Note: every value here is a machine-learned estimate of the named method's result; none was calculated or measured. Some random noise has been added.

Result for the Bᵢ-Coᵢ associate in Si-I, surrogate HSE06 level, binding energy (positive if they attract) (between neutral defects): about 2.17 eV.
For the complex binding energy (neutral pair from neutral constituents, energy cost of separating the pair) for the Na_Ge–S_Si pair in zinc blende Si0.5Ge0.5 (an ordered alloy), the surrogate HSE06 value is 3.02 eV.
In this work, the pair binding energy for neutral pair from neutral constituents (energy cost of separating the pair) for H_i–F_i in zinc-blende Si0.5Ge0.5 (compositionally ordered alloy) at the surrogate HSE06 level is about 1.8 eV.
The surrogate HSE06 data give the pairing energy (neutral defects, energy released on pairing) for the zinc-gold pair (Zn_i–Au_i) in diamond-cubic germanium (Fd-3m) as about 1.33 eV.
For reference, the surrogate HSE06 trapping energy (energy released when the neutral cluster binds one more neutral interstitial) for the defect in Si made by adding O at an interstitial site to the vacancy-centred MgV cluster is 1.9 eV.
Turning to Cl on Si's site next to Hf on Si's site in diamond cubic Si (Fd-3m), the surrogate HSE06 binding energy (positive if they attract) (between neutral defects) amounts to about 2.19 eV.
Using surrogate HSE06, we find that the binding energy Eb (positive if bound) for neutral pair from neutral constituents for W on Ge's site next to interstitial Ni in zinc-blende SiGe (F-43m, an ordered alloy) is 2.3 eV.
Evaluating the binding energy (positive if they attract) (between neutral defects) for the Bi–Zn complex (Bi(Si)–Znᵢ) in zincblende Si₀.₅Ge₀.₅ (F4̄3m, no. 216, alloy in an ordered configuration) with surrogate HSE06 gives 0.2 eV.
When a manganese interstitial paired with a zinc interstitial (Mnᵢ–Znᵢ) in diamond cubic Si is treated with surrogate HSE06, the binding energy of the complex for neutral pair from neutral constituents (> 0 is attractive) is 1.55 eV.
For Sc_Si-Co_i in zinc-blende SiGe (ordered alloy structure), the surrogate HSE06 association energy for neutral defects (> 0 is attractive) is about 1.1 eV.
The interstitial-to-cluster binding energy obtained with surrogate HSE06 for a vacancy whose nearest neighbours include two Se in diamond-cubic Ge with the Ta_i defect attached (remark: all defects neutral) is 2.3 eV.
In the surrogate HSE06 description of the vacancy-dopant cluster P2B2V in diamond cubic Si (Fd-3m, no. 227) (remark: all defects neutral), the total vacancy-dopant binding energy is 5.1 eV.
Within surrogate HSE06, the complex binding energy (neutral pair from neutral constituents, > 0 is attractive) for interstitial Al adjacent to a F substitutional on Ge in zinc-blende Si0.5Ge0.5 (F-43m, ordered alloy) comes to 4.3 eV.
For the vacancy-centred Zn2C2V cluster in diamond-cubic Ge (Fd-3m), the surrogate HSE06 overall cluster binding energy (all species neutral, positive when more stable than the fully separated parts) is 1.9 eV.
